Sr2SbTaN6 [P21/c]
functional: ML-r2SCAN+U shifted to the HSE06 gap
birefringence Δn at long wavelengths: 0.100

La₂Te₂S [#36]
functional: ML-r2SCAN+rVV10 shifted to the HSE06 gap
birefringence Δn at long wavelengths: 0.064

C10H8N2O4S [P-1]
functional: ML-r2SCAN+rVV10 shifted to the HSE06 gap
birefringence Δn at long wavelengths: 0.52

Sr3MnZrO7 [I4mm]
functional: ML-r2SCAN+U shifted to the HSE06 gap
birefringence Δn at long wavelengths: 0.045

Sr3Al2CrO9 [P-3m1]
functional: ML-r2SCAN+U shifted to the HSE06 gap
birefringence Δn at long wavelengths: 0.046

V₂KRbFr₂O₇ [#12]
functional: ML-r2SCAN shifted to the HSE06 gap
birefringence Δn at long wavelengths: 0.086

MgBa₂IBr₄F [#12]
functional: ML-r2SCAN+rVV10 shifted to the HSE06 gap
birefringence Δn at long wavelengths: 0.044

cesium palladium hydride CsPdH [#63]
functional: ML-r2SCAN+rVV10 shifted to the HSE06 gap
birefringence Δn at long wavelengths: 0.53

bismuth hafnium niobium oxide Bi₃HfNbO₉ [#4]
functional: ML-r2SCAN shifted to the HSE06 gap
birefringence Δn at long wavelengths: 0.043

indium niobium oxide InNb₂O₆ [#5]
functional: ML-r2SCAN+U shifted to the HSE06 gap
birefringence Δn at long wavelengths: 0.243

HgCdS2 [Pmn21]
functional: ML-r2SCAN+rVV10 shifted to the HSE06 gap
birefringence Δn at long wavelengths: 0.029

Si₁₇H₁₄CoN₂O₄ [#2]
functional: ML-r2SCAN+rVV10 shifted to the HSE06 gap
birefringence Δn at long wavelengths: 0.161